Estimates, from a fitted model

For each compound: ML-estimated formation enthalpy [eV/atom]; ML-estimated bulk modulus [GPa]
Be$_{3}$As$_{2}$ (beryllium arsenide): -0.28 83
Hg3BeTe4: -0.22 45.0
Ag-Zn compound Ag$_{0.9}$Zn$_{0.1}$: -0.02 103
CsLaF$_{4}$ (cesium lanthanum fluoride): -3.98 44.0
Sc-Au compound ScAu$_{4}$: -0.53 142
CaH$_{4}$SeO$_{6}$: -1.48 40.0
Bi$_{4}$CO$_{4}$: -0.91 49.1
Ce-Cd compound CeCd$_{2}$: -0.35 53
EuGdO$_{3}$ (europium gadolinium oxide): -3.62 142
Zn(NdS$_{2}$)$_{2}$: -1.97 69
MgH$_{2}$S$_{0.95}$Te$_{0.05}$O$_{5}$: -1.84 48.4
Au$_{2}$CuCl$_{8}$ (gold copper chloride): -0.41 14.5
CsCdI$_{3}$ (cesium cadmium iodide): -1.18 13.7
Y-Rh compound Y$_{5}$Rh$_{2}$: -0.59 61
La0.85Sb0.15Br3: -2.07 27.2
Co$_{0.9}$Fe$_{0.1}$As$_{2.92}$ (cobalt iron arsenide): -0.24 127
Ba$_{2}$Nb$_{2}$O$_{7}$ (barium niobium oxide): -3.18 94
Rb$_{2}$NaDyI$_{6}$ (rubidium sodium dysprosium iodide): -1.65 12.4
Pr$_{3}$DyGaReO$_{11}$: -3.09 145
BeSiH$_{2}$O$_{4}$: -2.38 59
La$_{4}$As$_{3}$ (lanthanum arsenide): -1.47 75
SrLiN (strontium lithium nitride): -0.60 60
Ni3In2: -0.22 132
Si$_{7}$Ni$_{3}$ (Im$\bar{3}$m): -0.29 152
Cd0.98OSb0.02: -1.33 146
Os2NdYbO7: -2.32 181
Sr(AlH$_{4}$)$_{2}$: -0.24 28.2
Ba$_{3}$RuO$_{5}$ (barium ruthenium oxide): -2.48 91
Ca2TiV2Sn2O13: -2.65 99
TeHfO: -2.34 51
La0.98Sm0.02CoO2.992: -2.58 148
BiS (bismuth sulfide) (Pnnm): -0.30 38.5